Estimates, from a fitted model

compound | ML-estimated formation enthalpy [eV atom⁻¹]
Ti₃Rh = -0.50
Pd3In = -0.48
La₃Au₈ (Pnma) = -0.68
C₆S₂Br₄ = 0.17
In₀.₉₈O₀.₀₂ = -0.06
Fe₁₀Si₃O₁₆ = -2.04
TmBr₃ = -2.16
Tl₂I₃F₁₁ = -1.52
LiBiSe₂ = -0.73
KSeF₅ = -2.17
PtBr₂ = -0.32
PrSi₃PtRh₆W₃ = -0.64
Co2Cu5 = 0.07
V₄GeO₁₁ = -2.31
La₃Fe₅Mo₃O₁₇ = -2.38
Ta₂Br = -0.47